Estimates for ideal, clean interfaces

[ML-predicted r2SCAN+rVV10] P63/mmc Ru(10-11) on P-3m1 Co2AlSi2(0001): work of separation W_sep = 4.5 J/m²
[ML-predicted r2SCAN+rVV10] Pm-3m FeRh(110) on Ibam Ba2ZnBi2(110) (remark: this method failed a lab check: work of separation): work of separation W_sep = 1.2 J/m²
[ML-predicted r2SCAN+rVV10] AuSn(10-10) (P6_3/mmc)/LaGa2(0001) (P6/mmm) interface: work of separation W_sep = 2.3 J/m²
[ML-predicted r2SCAN+rVV10] Pt2Si(101) (I4/mmm)/La2BiO2(101) (I4/mmm) interface: work of separation W_sep = 1.5 J/m²
[ML-predicted r2SCAN+rVV10] V3Sn(111) (Pm-3n)/K2PdCl6(111) (Fm-3m) interface (remark: this method failed a lab check: work of separation): work of separation W_sep = 2.3 J/m²
[ML-predicted r2SCAN+rVV10] RhTe(10-10) (P6_3/mmc)/Ru5Si3(110) (Pbam) interface: work of separation W_sep = 2.6 J/m²
[ML-predicted r2SCAN+rVV10] TbMg(111) (Pm-3m)/SiTe2(0001) (P-3m1) interface: work of separation W_sep = 2.8 J/m²
[ML-predicted r2SCAN+rVV10] Fe4N(111) (Pm-3m)/Sr2ZnN2(001) (I4/mmm) interface (remark: this method failed a lab check: work of separation): work of separation W_sep = 1.7 J/m²
[ML-predicted r2SCAN+rVV10] Ni(111) in contact with Al-ended Ti3AlC2(0001) (remark: this method has passed no lab check, and failed one on pairs that react): work of separation W_sep = 4.4 J/m²
[ML-predicted r2SCAN+rVV10] RhSi(110) (P2_13)/Sr2Nb2O7(010) (Cmc2_1) interface (remark: this method failed a lab check: work of separation): work of separation W_sep = 0.7 J/m²
[ML-predicted r2SCAN+rVV10] LaSb5O12(10-14) (R-3m)/K2Se3(100) (Cmc2_1) interface: work of separation W_sep = 0.9 J/m²
[ML-predicted r2SCAN+rVV10] AlSb(110) (F-43m)/SrY2O4(100) (Pnma) interface: work of separation W_sep = 0.9 J/m²
[ML-predicted r2SCAN+rVV10] Mo5Si3(101) (I4/mcm)/LiPd(0001) (P-6m2) interface: work of separation W_sep = 3.5 J/m²
[ML-predicted r2SCAN+rVV10] Cu3Au(110) (Pm-3m)/HfN(100) (Fm-3m) interface: work of separation W_sep = 2.4 J/m²
[ML-predicted r2SCAN+rVV10] VIr3(111) (Pm-3m)/FeNi(100) (P4/mmm) interface: work of separation W_sep = 4.5 J/m²
[ML-predicted r2SCAN+rVV10] SrSiO3(11-1) (C2/c)/Se(10-10) (P3_121) interface: work of separation W_sep = 0.3 J/m²
[ML-predicted r2SCAN+rVV10] W(111) (Im-3m)/Co2MnSi(110) (Fm-3m) interface: work of separation W_sep = 4.4 J/m²